Estimates, from a fitted model

# ML-estimated shear modulus [GPa]; ML-estimated Debye temperature Θ_D [K]
V2Te = 41.5 300
Mg0.91Mn0.09O2H2 = 35.3 570
MnAu3.92Pt0.08 = 34.7 180
Br1 F12 Lu3 = 30.4 290
Ni4Sb6.61Sn5.39 = 43.6 250
Gd2 O6 W1 = 63 380
Ca0.12Mn1.944Al1.98Fe0.47Si3Ge0.486O12 = 96 720
Al1 Ge1 Sn1 = 27.4 260